Surrogate-model predictions for possibly hypothetical materials

At the ML-r²SCAN+rVV10 level, Ge$_{3}$N$_{4}$ (10$\bar{1}$0) deposited on Ba$_{2}$ZnSb$_{2}$ (010) (remark: this method failed a lab check) shows a work of separation of 1.60 J/m².